Surrogate-model predictions

monoclinic TaTe2(20-1)/cubic DyH2(111) interface / ML-estimated r²SCAN+rVV10 / work of separation: 1.3 J/m²
CsCl-type TbZn(100)/cubic Nb3Al2C(100) interface / ML-estimated r²SCAN+rVV10 / work of separation: 3.5 J/m²
cubic CoGa(110)/cubic TlBr(110) interface / ML-estimated r²SCAN+rVV10 (remark: this method failed a lab check: work of separation) / work of separation: 0.7 J/m²
TiSi2(021) [Cmcm]/cubic YMg(110) interface / ML-estimated r²SCAN+rVV10 / work of separation: 2.7 J/m²
bcc Nb(110)/monoclinic ZrSe3(001) interface / ML-estimated r²SCAN+rVV10 (remark: this method failed a lab check: work of separation) / work of separation: 3.2 J/m²
tetragonal Zr2Ni(211)/trigonal MgI2(0001) interface / ML-estimated r²SCAN+rVV10 (remark: this method failed a lab check: work of separation) / work of separation: 0.4 J/m²
tetragonal NbAs(103)/cubic Nb3Sn(110) interface / ML-estimated r²SCAN+rVV10 / work of separation: 3.6 J/m²
Fd-3m HfMo2(100) on Fm-3m CdO(100) / ML-estimated r²SCAN+rVV10 (remark: this method failed a lab check: work of separation) / work of separation: 3.4 J/m²